Values estimated by a neural network for real and hypothetical materials (not first-principles results).

compound	space group	functional	AU
Sc3Fe2In3	P-62m	ML-DFT-r2SCAN	0.240
RhV3O9	C2/c	ML-DFT-r2SCAN	1.03
La4Y2In3	I-42d	ML-DFT-r2SCAN	0.59
LuAu7Zn5	Fd-3m	ML-DFT-r2SCAN	0.88
Ca3NiGa3Ge2	P-62m	ML-DFT-r2SCAN	0.277
Mo3Zn2O	P4132	ML-DFT-r2SCAN	0.068
CaIn2Ge2Se6	P21	ML-DFT-r2SCAN	0.94
Nb6FeO6F20	P-1	ML-r²SCAN+U+rVV10	1.80
K2AcIO6	Fm-3m	ML-DFT-r2SCAN	1.63
YPtSi	Pnma	ML-DFT-r2SCAN	0.279
BaFe2Zn3	Pmn21	ML-DFT-r2SCAN	1.00
Rb6TiNiSbPt3	I41/amd	ML-DFT-r2SCAN	1.12
Ga3In3Al	Cmcm	ML-DFT-r2SCAN	2.27
Y3LaS6	P21/m	ML-DFT-r2SCAN	0.225
C6H18OSi2	C2/c	ML-r²SCAN+rVV10	1.50
C5H5N5O2	P-1	ML-r²SCAN+rVV10	5.9
NdY3O6	P21/m	ML-DFT-r2SCAN	0.250
BaCaPb(PO4)2	P-1	ML-DFT-r2SCAN	1.29
HfZr3B2	P-3m1	ML-DFT-r2SCAN	1.23
Sc3Ag3Se2O4	C2/c	ML-r²SCAN+rVV10	3.4
Sc3O2Al	P4/mmm	ML-DFT-r2SCAN	0.46
Zr12In3Ga	P4/mmm	ML-DFT-r2SCAN	0.56
Gd3Si2S8Br	C2/c	ML-DFT-r2SCAN	0.80
LaAu2Al4Ge	P4/nmm	ML-DFT-r2SCAN	0.197